Surrogate-model predictions

formula  symmetry  system  method  result
anatase TiO2  -  nearest-neighbor pair of a Ni_i interstitial and a Cu interstitial  ML-predicted HSE06  pair binding energy for a Fermi level at the conduction band's bottom 0.24 eV
bixbyite In2O3  -  Be on In's site next to a vacancy of O  surrogate HSE06  binding energy (positive if they attract) (Fermi level at the conduction band's bottom) 1.66 eV
wurtzite GaN  -  Mg on Ga's site next to a vacancy of N  ML-estimated HSE06  association energy for Mg_Ga(-1) + v_N(+3) → Mg_Ga–v_N(+2) 1.63 eV
InGaZnO4  P2/m  Mg atom occupying an In site next to a N atom at an interstitial site, an ordered alloy  surrogate HSE06  energy gain upon Mg_In(-1) + N_i(-1) → Mg_In–N_i(-2) -0.28 eV
wurtzite ZnO  -  Cu on Zn's site next to I on O's site  estimated HSE06  pair binding energy for a Fermi level at the valence band's top 0.48 eV
hexagonal La2O3  -  complex of Ta substituting for La and a W_La substitution  surrogate HSE06  fixed-charge binding energy for Ta_La(+1) + W_La(0) → Ta_La–W_La(+1) 0.84 eV
beta-Ga2O3  C2/m  rhenium on the gallium site next to a potassium interstitial  estimated HSE06  binding energy (positive if they attract) (Re_Ga(0) + K_i(+1) → Re_Ga–K_i(+1)) 0.11 eV
monoclinic ZrO2  P21/c  titanium at a zirconium site next to a Cr_i interstitial  estimated HSE06  pair binding energy (Ti_Zr(+1) + Cr_i(+3) → Ti_Zr–Cr_i(+4)) 0.26 eV
Hf0.5Zr0.5O2 in hafnia's polar orthorhombic form, with Hf and Zr in alternate (001) planes  -  As atom occupying an O site next to substitutional Ga on the Hf sublattice  ML-predicted HSE06  complex binding energy with E_F at mid-gap 0.77 eV
quartz-type GeO2  -  Ca occupying one Ge site and substitutional N on the O site side by side  surrogate HSE06  binding energy of the complex formed via Ca_Ge(-2) + N_O(0) → Ca_Ge–N_O(-2) -0.08 eV
β-Si3N4  -  first-neighbour pair formed by substitutional Y on the Si site and the H_i defect  ML-estimated HSE06  E_B (neutral) 4.61 eV
polar orthorhombic HfO2  -  La_Hf substitution next to a Ni atom at an interstitial site  ML-estimated HSE06  energy released by the reaction La_Hf(-1) + Ni_i(-1) → La_Hf–Ni_i(-2) 0.26 eV